Formula, Symmetry, Method, K0 [GPa]
CaY2Zn, P4mm, ML-r²SCAN, 38
Ca6P5, C2/m, ML-r2SCAN+rVV10, 51
BaIn2Si2, Imma, ML-r²SCAN, 50
FeOsW2O8, Pmmm, ML-r²SCAN, 246